Ba3Be6SbN5 in P-1 by ML-r2SCAN+rVV10 => predicted E_g 0.95 eV